# Neural-network predictions for possibly hypothetical materials (not first-principles results)

Task: estimate the ML-r2SCAN+rVV10 result for tetragonal zirconia-structured HfO2(001) covered by Ce(001) (remark: this method failed a lab check).
Answer: work of separation 1.97 J m-2

Q: What does ML-r2SCAN+rVV10 give for Ba(110) on ZnF2(100) (rutile structure) (remark: this method failed a lab check)?
A: The work of separation is 1.96 J m-2.

Q: What does ML-r2SCAN+rVV10 give for Re(0001) on Ta3N5(110) (pseudobrookite structure) (remark: this method failed a lab check)?
A: The work of separation is 2.32 J m-2.

Q: What does ML-r2SCAN+rVV10 give for LaPO4(001) covered by V(110) (remark: this method failed a lab check)?
A: The work of separation is 1.47 J m-2.

Task: estimate the ML-r2SCAN+rVV10 result for Ti-terminated Ti5Si3(0001) covered by Ni(111) (remark: this method failed a lab check).
Answer: work of separation 4.17 J m-2

Q: What does ML-r2SCAN+rVV10 give for Mg-terminated KMgF3(001) covered by Os(0001) (remark: this method failed a lab check)?
A: The work of separation is 0.56 J m-2.

Task: estimate the ML-r2SCAN+rVV10 result for Zr-terminated SrZrO3(010) covered by Bi(0001) (remark: this method failed a lab check).
Answer: work of separation 0.43 J m-2

Q: What does ML-r2SCAN+rVV10 give for RuO2(100) covered by Cr(110) (remark: this method failed a lab check)?
A: The work of separation is 4.37 J m-2.

Task: estimate the ML-r2SCAN+rVV10 result for Mo-terminated MoB2(0001) covered by Zn(0001) (remark: this method failed a lab check).
Answer: work of separation 3.35 J m-2

Q: What does ML-r2SCAN+rVV10 give for BaO-terminated BaZrO3(001) covered by Zr(0001) (remark: this method failed a lab check)?
A: The work of separation is 1.28 J m-2.

Q: What does ML-r2SCAN+rVV10 give for rutile-structured TiO2(110) covered by Os(0001) (remark: this method failed a lab check)?
A: The work of separation is 1.33 J m-2.

Task: estimate the ML-r2SCAN+rVV10 result for W2C(111) covered by Pt(001) (remark: this method failed a lab check).
Answer: work of separation 4.58 J m-2

Task: estimate the ML-r2SCAN+rVV10 result for LaInO3(100) covered by La(111) (remark: this method failed a lab check).
Answer: work of separation 2.84 J m-2

Task: estimate the ML-r2SCAN+rVV10 result for RuAl(110) on Ni2Si(101) (Co2Si structure) (remark: this method failed a lab check).
Answer: work of separation 4.14 J m-2

Q: What does ML-r2SCAN+rVV10 give for SrHfO3(001) covered by La(111) (remark: this method failed a lab check)?
A: The work of separation is 1.54 J m-2.

Task: estimate the ML-r2SCAN+rVV10 result for Os(0001) on BiOCl(001) (matlockite structure) (remark: this method failed a lab check).
Answer: work of separation 0.52 J m-2